Machine-learning estimates, not calculations

| Compound | Method | Remark | Work of separation W_sep [J m-2] |
|---|---|---|---|
| BaNbO3(100) deposited on VFeSb(100) | surrogate r2SCAN+rVV10 | this method failed a lab check: work of separation | 2.21 |
| P2/c ScNbO4(010) on Pca21 HfO2(100) | surrogate r2SCAN+rVV10 | - | 2.8 |
| SiTe2(10-10) deposited on MgSc2S4(110) | surrogate r2SCAN+rVV10 | this method failed a lab check: work of separation | 0.37 |
| SrSe(100) deposited on Sr2TiO4(001) | surrogate r2SCAN+rVV10 | - | 0.48 |
| Sb(0001) deposited on In(101) | surrogate r2SCAN+rVV10 | - | 0.52 |
| TiSi2(111) (Fddd) deposited on CoAl(110) | surrogate r2SCAN+rVV10 | - | 3.38 |
| MgPd(100) deposited on ErMg(100) | surrogate r2SCAN+rVV10 | - | 3.23 |
| NiB(110) deposited on 4H SiC(10-10) | surrogate r2SCAN+rVV10 | this method failed a lab check: work of separation | 2.98 |